Surrogate-model predictions

compound  theory  remark  work of separation [J m-2]
IrO2 (100) on top of YAlO3 (001)  estimated r2SCAN+rVV10  this method failed a lab check: work of separation  3.46
Ta (110) on top of ScPt (110)  estimated r2SCAN+rVV10  -  3.96
BaNb7O9 (001) on top of hexagonal BN (0001)  estimated r2SCAN+rVV10  this method failed a lab check: work of separation  0.57
Ag3Sn (001) on top of VIr3 (100)  estimated r2SCAN+rVV10  -  3.44
Cu3Au (111) on top of Rh2P (111)  estimated r2SCAN+rVV10  -  2.49
HfTe2 (0001) on top of Sr4As2O (001)  estimated r2SCAN+rVV10  this method failed a lab check: work of separation  0.58
LaSe (100) on top of Nb4N5 (001)  estimated r2SCAN+rVV10  -  1.61
MoP (10-11) on top of LiO (0001)  estimated r2SCAN+rVV10  this method failed a lab check: work of separation  0.86
fcc Co (111) on top of trigonal GeO2 (10-10)  estimated r2SCAN+rVV10  this method failed a lab check: work of separation  2.39
Pd5B2 (100) on top of Si (110)  estimated r2SCAN+rVV10  this method failed a lab check: work of separation  3.13
P4/nmm ThOS(001) on F-43m ZnS(111)A  estimated r2SCAN+rVV10  -  0.33
TiAl (001) on top of CsO (010)  estimated r2SCAN+rVV10  this method failed a lab check: work of separation  2.54
Fm-3m ZrB12(110) on P2/c InNbO4(010)  estimated r2SCAN+rVV10  this method failed a lab check: work of separation  2.3
Al (100) on top of YPt2 (100)  estimated r2SCAN+rVV10  -  3.5
Mo2N (001) on top of Na2PtO2 (010)  estimated r2SCAN+rVV10  this method failed a lab check: work of separation  2.09
CoPt (001) on top of VB2 (10-11)  estimated r2SCAN+rVV10  -  4.73
RbO (001) on top of BaSnF6 (01-12)  estimated r2SCAN+rVV10  -  0.44
MgAg (111) on top of Ta3AlC2 (0001)  estimated r2SCAN+rVV10  -  2.91
Pm-3m NdHg(111) on Fm-3m HfC(100)  estimated r2SCAN+rVV10  -  1.68
Ga (001) on top of KSmS2 (10-11)  estimated r2SCAN+rVV10  this method failed a lab check: work of separation  0.53
Ta5Si3 (110) on top of TaS2 (0001)  estimated r2SCAN+rVV10  -  2.4
TmAu (100) on top of Nb3Pt (110)  estimated r2SCAN+rVV10  -  3.84
Ta (110) on top of NbSe3 (10-1)  estimated r2SCAN+rVV10  -  2.4
Pm-3m PrHg(110) on P-62m TaN(10-10)  estimated r2SCAN+rVV10  -  3.31
InBi (001) on top of HfIr3 (100)  estimated r2SCAN+rVV10  -  3
NdTe (100) on top of Ta5B6 (010)  estimated r2SCAN+rVV10  -  2.44
Ir (001)/B-terminated TaB2 (0001) interface  estimated r2SCAN+rVV10  this method has passed no lab check, and failed one on pairs that react  4.86
Cu15Si4 (110) on top of Pt5Se4 (001)  estimated r2SCAN+rVV10  -  2.11
P-62m Pt2Ge(10-10) on I41md NbAs(001)  estimated r2SCAN+rVV10  -  4.35
Sc (0001)/PtCoO2 (01−12) interface  estimated r2SCAN+rVV10  this method has passed no lab check, and failed one on pairs that react  4.34
Ta3Al2C (110) on top of cubic SrZrO3 (110)  estimated r2SCAN+rVV10  this method failed a lab check: work of separation  2.2
Pnma BiF3(101) on P-3m1 Pr2O2S(0001)  estimated r2SCAN+rVV10  -  1.15